A fitted model's guesses for possibly hypothetical materials (not first-principles results):

ML-r2SCAN with HSE06 band edges gives titanium on the magnesium site in ordered Mg₀.₇₅Hg₀.₂₅O [No. 65] (remark: further charges may be stable) a (0/+1) charge transition level above the VBM of 2.14 eV.
ML-DFT-r2SCAN gives Zn and In on each other's sites in ZnGa9In2 [P4/mbm] (charge: 0) an energy cost of swapping two nearby atoms of 0.17 eV.
ML-r2SCAN+rVV10 gives non-crystalline (Ta₂O₅)₀.₅₅₆(Nb₂O₅)₀.₂₉₆(ZrO₂)₀.₁₄₈ (remark: a learned potential made the glass) a modulus of elasticity in tension of 84 GPa.
ML-DFT-r2SCAN gives TeSr₁₅ [No. 123] an estimated VBM–CBM gap of 0.00 eV.
ML-r2SCAN+rVV10 predicts that VN(100)/1L WS₂ has a work of adhesion W_adh for rigid separation of 0.57 J/m^2.
ML-r2SCAN with HSE06 band edges predicts that Pb on Bi's site in Bi2Te2O5(TeO3)2 [P21/c] (in the growth that favours it most) (remark: further charges may be stable) has a formation energy (EF = Eg/2) of 0.03 eV.
ML-DFT-r2SCAN predicts that the B_Co + Co_B antisite pair in ScCo₂B [No. 14] (charge: 0) has an energy cost of swapping two nearby atoms of 2.37 eV.
ML-DFT-r2SCAN predicts that CuGaMoO₅ [No. 7] has a formation enthalpy of -1.74 eV atom⁻¹.
ML-DFT-r2SCAN gives Al₃Zr₂MnN₆ [No. 12] a K0 of 226 GPa.
ML-r2SCAN+U predicts that Ba₂Lu₃Ta₁₂Nb₂AlO₄₂ [No. 2] has a valence-band hole effective mass of 16.7 m_e.
ML-r2SCAN+D3 predicts that non-crystalline Ge₁₈Sb₃₁Se₅₁ (at.%) (remark: a learned potential made the glass) has an energy of formation per atom of -0.13 eV atom⁻¹.
ML-DFT-r2SCAN predicts that a neutral vacancy on the tellurium sublattice in Ac₃AsTe₃ [No. 161] (Te-rich regime) has a formation enthalpy of 4.02 eV.
ML-DFT (LDA) predicts that the (100) surface of La2Mo [I4/mmm] has a vacuum work function of 2.89 eV.
ML-DFT-r2SCAN predicts that Na₄Ba₃ZnIn₄Te₁₂ [No. 2] has a modulus of rigidity of 10.2 GPa.
ML-DFT-HSE06 gives Pd on As's site in K3Ag3As2 [R-3m] (remark: further charges may be stable) a (−1/0) charge transition level above the VBM of 0.99 eV.
ML-r2SCAN+D3 predicts that non-crystalline Si₂₀Sb₁₆S₆₄ (at.%) (remark: a learned potential made the glass) has an estimated Eg excluding tail states of 2.40 eV.
ML-DFT-r2SCAN predicts that the (210) surface plane of Nb₃Y [No. 223] has a vacuum work function of 3.56 eV.
ML-r2SCAN+rVV10 gives Cmcm SrSn(010) on P-3m1 HfS2(0001) (remark: this method failed a lab check) an ideal work of separation (W_sep) of 0.96 J/m^2.
ML-DFT-r2SCAN predicts that PdBi2 on BeTe(001) has an interfacial energy σ of 0.60 J/m^2.
ML-r2SCAN+rVV10 with HSE06 band edges gives Lu₂WO₆(100) [P2/c] with a LaOCl(001) [P4/nmm] overlayer a valence-band edge of LaOCl above that of Lu₂WO₆ of 0.27 eV.
ML-DFT-HSE06 gives LiPdICl₃ [No. 19] an optical dielectric constant of 6.04.
ML-r2SCAN+U gives LaMn2SbSe8 [Cm] a formation enthalpy of -0.80 eV atom⁻¹.
ML-DFT-r2SCAN predicts that a-SiO₂/(B,Mg)Ox/a-HfO₂ (B:Mg = 50:50 in the interlayer) (remark: a learned potential made the glass; this method failed a lab check; the HfO2 is largely crystalline) has a threshold voltage shift of -0.281 V.
ML-r2SCAN with HSE06 band edges predicts that vanadium on the arsenic site in BaMgAsF [No. 129] (remark: further charges may be stable) has a (0/+1) charge transition level above the VBM of 0.77 eV.
ML-r2SCAN+rVV10 predicts that the Mn_Rh + Rh_Mn antisite pair in MnRhSe₂ [No. 25] (charge: 0) has an energy cost of swapping two nearby atoms of 0.16 eV.
ML-r2SCAN+rVV10 with HSE06 band edges predicts that P-3m1 HfS2(0001) on R-3m AgInO2(01-12) has a valence-band edge of HfS₂ above that of AgInO₂ of -0.62 eV.
ML-DFT-r2SCAN gives Pt₄CuIn₄ [No. 44] a formation enthalpy of -0.49 eV atom⁻¹.
ML-r2SCAN on a learned potential's paths predicts that cadmium vacancy diffusion in ordered Mg₀.₂Cd₀.₈Se [No. 82] (ion charge: 1, path: the easiest) has a migration energy of 0.86 eV.
ML-r2SCAN with HSE06 band edges predicts that a La₃Se₄/ZnSe(001) Schottky contact (remark: this method failed a lab check) has an Ec − EF at the interface of 0.71 eV.
ML-DFT-r2SCAN gives Sr₂HgPd₃Al₄ [No. 123] an estimated VBM–CBM gap of 0.00 eV.
an ML model of a dielectric-dependent hybrid+SOC predicts that the KNbO₃/SrHf₀.₅Ti₀.₅O₃ interface, pseudomorphic on BaSn₀.₅Ge₀.₅O₃(001) (remark: this method failed a lab check) has a conduction-band edge of SrHf₀.₅Ti₀.₅O₃ above that of KNbO₃ of 1.58 eV.
ML-DFT-r2SCAN gives Sr₅Hf₂V₁₁Zn₈Ru₄Sb₁₃S₅ [No. 115] a K0 of 83 GPa.